Estimated by a model fitted to DFT

Crystal & Theory & Remark & Result \\
\hline
Pm-3m LaZn(110)/R-3m HgIn(11-20) junction & ML-r2SCAN+rVV10 & - & ideal work of separation (W_sep) 1.91 J/m2 \\
R32 Ni3Se2(10-11) on R-3m B13C2(01-15) & ML-r2SCAN+rVV10 & - & ideal work of separation (W_sep) 2.05 J/m2 \\
P63/mmc Ru(10-10) on Cmcm TaB(010) & ML-r2SCAN+rVV10 & - & ideal work of separation (W_sep) 6.05 J/m2 \\
Im-3m W(100)/R-3m RbLaO₂(0001) junction & ML-r2SCAN+rVV10 & this method failed a lab check: work of separation & ideal work of separation (W_sep) 0.35 J/m2 \\
I4/mmm OsAl₂(101)/C222₁ BaNb₂O₆(001) junction & ML-r2SCAN+rVV10 & - & ideal work of separation (W_sep) 2.02 J/m2 \\
P4/mcc NbTe₄(100)/P-3m1 BaMg₂Bi₂(10-11) junction & ML-r2SCAN+rVV10 & this method failed a lab check: work of separation & ideal work of separation (W_sep) 0.48 J/m2 \\
P-6m2 NbN(10-10) on I4/mmm MoSi2(001) & ML-r2SCAN+rVV10 & - & ideal work of separation (W_sep) 2.03 J/m2 \\
Pm-3m YbHg(111)/Im-3m W(111) junction & ML-r2SCAN+rVV10 & - & ideal work of separation (W_sep) 2.55 J/m2 \\
Cmcm LaRh(010) on I4/mmm TiAl3(001) & ML-r2SCAN+rVV10 & - & ideal work of separation (W_sep) 2.36 J/m2 \\
Pm-3m YAg(111)/C2/m HgCdO₂(11-1) junction & ML-r2SCAN+rVV10 & this method failed a lab check: work of separation & ideal work of separation (W_sep) 3.22 J/m2 \\
R3c BiFeO3(11-20) on F-43m TmNiSb(110) & ML-r2SCAN+rVV10 & - & ideal work of separation (W_sep) 2.25 J/m2 \\
Pt(001) on Pd2Si(0001) (Fe2P structure) & ML-r2SCAN+rVV10 & this method has passed no lab check, and failed one on pairs that react & separation work 3.85 J/m2 \\